Surrogate-model predictions for materials that may not exist:

half-Heusler TaRuSb, W_{Sb} center | ML-HSE06 hybrid DFT (remark: further charges may be stable) | E(+/0) - E_VBM 0.73 eV
K₃Ag₃As₂ [R-3m], C_{As} center | ML-r2SCAN+rVV10 with HSE06 band edges (remark: further charges may be stable) | E(+/0) - E_VBM 0.25 eV
CsVO₂Cl₂ [Pnma], Ba_{Cs} center | ML-r2SCAN with HSE06 band edges (remark: further charges may be stable) | E(+/0) - E_VBM 2.72 eV
Ba3LaSi2Se4 [P1], F on Se's site | ML-r2SCAN+rVV10 with HSE06 band edges (remark: further charges may be stable) | E(+/0) - E_VBM 1.22 eV
La₂MgO₄ [C2/m], V_{O} center | ML-DD-RSH-CAM (remark: further charges may be stable) | E(+/0) - E_VBM 5.14 eV
MgHgZn₂S₄ [I-42m], Al_{Zn} center | ML-HSE06 hybrid DFT (remark: further charges may be stable) | E(+/0) - E_VBM 2.66 eV
Li₄Ta₃VO₁₂ [R3], Vac_{O} center | ML-DD-RSH-CAM (remark: further charges may be stable) | E(+/0) - E_VBM 4.88 eV
Ba₂Si₅N₈ [Pmn2₁], Ho_{Ba} center | ML-HSE06 hybrid DFT (remark: further charges may be stable; 4f levels left out) | E(+/0) - E_VBM 3.57 eV